Values estimated by a neural network (not calculations).

amorphous P8Se69S23 by ML-r2SCAN+rVV10 (remark: a learned potential made the glass) -> density (d) 3.55 g cm⁻³
K6AgSbO [Pmn21] by ML-r2SCAN -> predicted band gap E_g 0.60 eV